Estimated by a model fitted to DFT

Crystal; System; Theory; Pair binding energy (isolated defects minus complex) for neutral defects [eV]
hafnon (HfSiO₄); complex of a C substitutional on O and an Y substitutional on Si; ML-predicted HSE; 3.36